ML-DFT-r2SCAN gives the (-111) surface of Ba2La8Si5CO26 in P1 a specific surface energy of 0.92 J/m2.
ML-HSE06 on a learned potential's paths predicts that sulfur diffusing interstitially in ordered SnTe₀.₂S₀.₈ in Pnma, No. 62 (path: the easiest) has an E_mig of 0.56 eV.
ML-DFT-HSE06 predicts that Te₀.₆₉Ge₀.₁₆Ga₀.₁₅ glass (remark: a learned potential made the glass) has a predicted band gap E_g excluding band-tail states of 1.30 eV.
ML-DFT-r2SCAN gives Li3PrAs2 in P-3m1 a hole effective mass of 0.36 mₑ.
ML-DFT-r2SCAN gives CoLa₂Pt₃Sn₄ in P4̄m2, No. 115 a bulk modulus of 110 GPa.
ML-DD-RSH-CAM predicts that Sc on In's site in ScIn3F6 in I4/m (remark: further charges may be stable) has an ε(0/−) − E_v of 3.17 eV.
ML-DFT-r2SCAN gives In2Sn2O7 in Fd-3m a bulk modulus of 191 GPa.
ML-r2SCAN+rVV10 predicts that α-W(111)/orthorhombic InS(010) (remark: this method failed a lab check) has a separation work of 3.07 J/m2.
ML-r2SCAN+rVV10 predicts that Ag₄Al₂O₃Sn₂Te₄ in P312, No. 149 has a hole effective mass of 0.43 mₑ.
ML-r2SCAN+rVV10, quasi-harmonic to first order predicts that Au₃In₃Ti₁₀ in P6̄2m, No. 189 has a r2SCAN-calculated average linear thermal expansivity at T = 300 K of 9.2 ×10⁻⁶ K⁻¹.
ML-r2SCAN+rVV10 gives Cs2CaMgAs2 in P-4m2 a bulk modulus of 25.1 GPa.
ML-r2SCAN+rVV10 gives ScOBr (2L) (remark: this method failed a lab check) an interfacial work of separation of 0.213 J/m2.
ML-DFT-r2SCAN predicts that Be in the Al matrix (T = 450 K) has a ΔG_seg (bulk → GB) of -0.38 eV.
ML-r2SCAN+U gives AsCeCl₅ in P2₁/m, No. 11 a hole effective mass of 12.2 mₑ.
ML-DFT-r2SCAN gives the (101̄) surface of O₃Zr₅ in Cm, No. 8 an electron work function of 3.16 eV.
ML-DFT-r2SCAN predicts that a neutral manganese-site vacancy in LaMn₆Rh in P6̄m2, No. 187 (manganese chemical potential at its upper limit) has a formation enthalpy of 0.97 eV.
ML-r2SCAN+rVV10 predicts that P63/mmc Hf(10-11) on Pbam PbZrO3(001) (remark: this method failed a lab check) has a separation work of 2.84 J/m2.
ML-r2SCAN with HSE06 band edges predicts that the Zr₂Si/AlN(0001̄) interface (remark: this method failed a lab check) has a Schottky barrier to the conduction band of 1.96 eV.
ML-r2SCAN+rVV10 gives N-terminated Ta₂N(112̄1) with an Al(001) overlayer (remark: this method failed a lab check) an ideal work of separation (W_sep) of 2.22 J/m2.
ML-DFT-r2SCAN predicts that RhIrCu2 in Fm-3m has a plasma frequency of 6.06 eV.
ML-DFT-r2SCAN gives the YAs/c-BN(110) interface an interfacial energy per unit area (γ_int) of 3.24 J/m2.
ML-r2SCAN+rVV10 with HSE06 band edges predicts that cubic CdSe(110)/anti-PbCl2-type Cs₂S(100) has a barrier height for holes going from the film to the substrate of -0.86 eV.
ML-r2SCAN with HSE06's shift predicts that amorphous Ta46Zr30Ge13Te11 oxide (remark: a learned potential made the glass; this method failed a lab check) has a predicted E_Tauc of 4.58 eV.
ML-r2SCAN with HSE06 band edges gives a tantalum-site vacancy in Bi₄O₁₁Ta₂ in P1̄, No. 2 (remark: further charges may be stable) an ε(0/−) − E_v of 0.96 eV.